This document contains no calculations or measurements, only machine-learned estimates of what each named method would give. Some random noise has been added.

Going by ML-estimated r2SCAN, the relaxed work of separation for the CuZn(110)-on-Ni2Si(210) (Co2Si structure) interface carrying O at 0.60 monolayer coverage (remark: not checked against measurements) should be 1.49 J/m2.
Property: interstitial trapping energy (energy before capture minus energy after, neutral charge states throughout); system: the Li interstitial added to the vacancy-centred Ga4V cluster in germanium; ML-estimated HSE06 value: 1.0 eV.
We report the ML-estimated r2SCAN work of separation (relaxed separated slabs minus the joined interface, per unit area, with the impurity on its preferred side) for Nb(110) on ζ-Fe2N-type V2C(111) with Zr at 0.92 monolayer coverage where the two meet (remark: not checked against measurements) as 3.3 J/m2.
We consider wolframite-type InTaO4(010) coated with Pt(001), with 7.0 atoms of B per square nanometre at the boundary (remark: not checked against measurements), for which the ML-estimated r2SCAN relaxed work of adhesion is 1.76 J/m2.
ML-estimated r2SCAN+rVV10 puts the interfacial work of separation for Nb(110) on TiAl-ended antiperovskite-type Ti3AlC(111) with 3.3 atoms of B per square nanometre where the two meet (remark: this method has passed no lab check, and failed one on pairs that react) at about 5.02 J/m2.
According to ML-estimated r2SCAN, the relaxed work of separation (impurity left on the energetically preferred surface) for C40-type NbSi2(11-21) covered first with 0.93 ML of C and then with Ag(001) (remark: not checked against measurements) equals 0.62 J/m².
At the ML-estimated HSE06 level, the binding energy (separated minus paired, all defects neutral) for the 1NN complex of the Re_Zn substitutional defect with the Te vacancy in zinc-blende ZnTe is 0.13 eV.
Modelling an interstitial vanadium atom with Sb at a site normally held by Te as its nearest neighbour in zinc-blende CdTe with ML-estimated HSE06, one finds that the binding energy (energy released when two neutral defects form a neutral pair) is 1.8 eV.
For Pd(111) bonded to MoC(10-10) (tungsten carbide structure) with Al at 12.2 atoms per nm² in between (remark: this method has passed no lab check, and failed one on pairs that react), the relaxed film-substrate work of separation at the ML-estimated r2SCAN+rVV10 level of theory is about 5.1 J/m2.
Modelling interstitial Cr at the interface of Lu5Si3 on Si(001) (remark: an idealized interface) with ML-estimated r2SCAN, one finds that the segregation energy (dopant energy at the best interface site minus that inside the semiconductor) is about -2.3 eV.
If ML-estimated r2SCAN is used for the NiSi2/Si(110) heterointerface hosting C at an interstitial site (remark: an idealized interface), the resulting segregation energy per dopant atom is -1.5 eV.
Applied to the RuAl(110)/MoB(112) (α-MoB structure) junction incorporating 7.8 C atoms per square nanometre (remark: this method has passed no lab check, and failed one on pairs that react), ML-estimated r2SCAN+rVV10 gives the work of separation (relaxed separated slabs minus the joined interface, per unit area, with the impurity on its preferred side) as about 4.4 J/m².
With ML-estimated HSE06, the defect binding energy (pair and separate parts all uncharged, positive means bound) for the first-neighbour pair formed by an extra vanadium atom between lattice sites and one Cl atom in place of a host O atom in SnO (P4/nmm) is -0.52 eV.
